# Machine-learning estimates for real and hypothetical materials (not simulated directly)

With ML-r2SCAN+rVV10 with HSE06 band edges, we obtain for monolayer GaTe on Ir(111) (remark: this method failed a lab check) an electron barrier height of 0.8 eV. With ML-r2SCAN+rVV10 with HSE06 band edges, we obtain for 1L WSi2N4 contacted by Au(110) (remark: this method failed a lab check) an electron barrier height of 1.3 eV. With ML-r2SCAN+rVV10 with HSE06 band edges, we obtain for 1L WS2 contacted by Bi(0001) (remark: this method failed a lab check) an electron barrier height of 0.3 eV. Calculations on 1L GaSe contacted by NiSi2(110) with ML-r2SCAN+rVV10 with HSE06 band edges (remark: this method failed a lab check) yield an electron barrier height of 1.3 eV.